Calculated results with some random noise added

ZrO2 in P21/c, migration of interstitial Ni, monoclinic, charge +2 by approximate r2SCAN (remark: At the highest saddle the closed shell isn't the lowest electronic state; If the spin changes on the way, to 2 unpaired electrons, the barrier in r2SCAN could be as low as 3.06 eV; If the spin changes on the way, to 2 unpaired electrons, the barrier in HSE06 could be as low as 2.79 eV) => rate-limiting migration barrier (within the (1 0 0) plane) 4.01 eV
zincite (ZnO), S at a site normally held by O immediately neighbouring substitutional In on the Zn site by approximate HSE06 => binding energy of the complex formed via In_Zn(+1) + S_O(0) → In_Zn–S_O(+1) -0.17 eV